A fitted model's guesses for known or invented materials (not calculations)

Q: What does ML-r²SCAN+rVV10 give for cubic Pd₁₃Te₃ (111) with an α-Tl (101̄0) overlayer (remark: this method failed a lab check)?
A: The work of separation is 2.44 J/m².

Q: What does ML-r²SCAN+rVV10 give for hexagonal Li₃P (0001) with a hexagonal CuScO₂ (101̄0) overlayer (remark: this method failed a lab check)?
A: The work of separation is 0.79 J/m².

Task: estimate the ML-r²SCAN+rVV10 result for high-temperature BaGeO₃ (001) with an orthorhombic InSbS₃ (001) overlayer, coincidence cell 2 (remark: this method failed a lab check).
Answer: work of separation 0.38 J/m²

Task: estimate the ML-r²SCAN+rVV10 result for half-Heusler YPtSb (110) with a tetragonal TiAlN₂ (001) [rock salt (100)] overlayer (remark: this method failed a lab check).
Answer: work of separation 1.68 J/m²

Q: What does ML-r²SCAN+rVV10 give for tetragonal Nb₃Si₂ (100) with an orthorhombic SnWO₄ (110) overlayer (remark: this method failed a lab check)?
A: The work of separation is 2.23 J/m².

Q: What does ML-r²SCAN+rVV10 give for hexagonal ZnO (112̄0) with a rock-salt NbN (100) overlayer, coincidence cell 3 (remark: this method failed a lab check)?
A: The work of separation is 1.80 J/m².

Q: What does ML-r²SCAN+rVV10 give for tetragonal CdSnAs₂ (100) with a cubic NaBr (110) overlayer (remark: this method failed a lab check)?
A: The work of separation is 0.37 J/m².

Q: What does ML-r²SCAN+rVV10 give for rhombohedral NiCl₂ (0001) with a tetragonal NbRu (101) overlayer (remark: this method failed a lab check)?
A: The work of separation is 0.99 J/m².